ML-r²SCAN+rVV10 predicts that orthorhombic Cr$_{3}$TeSe$_{2}$ [Cmcm, No. 63] has a formation energy per atom of -0.59 eV/atom.